Rb3Nd(PO4)2 (space group P21) | ML-DFT-r2SCAN (remark: 4f levels left out) | predicted volume deformation potential of the minimum direct band gap -4.94 eV
tetragonal Ca3O7C2 (space group I-42m) | ML-DFT-r2SCAN | predicted volume deformation potential of the minimum direct band gap -2.61 eV
KHS2O7 (space group Amm2) | ML-DFT-r2SCAN | predicted volume deformation potential of the minimum direct band gap -1.98 eV
orthorhombic LiAlTi2N4 (space group Pbcn) | ML-DFT-r2SCAN | predicted volume deformation potential of the minimum direct band gap 0.80 eV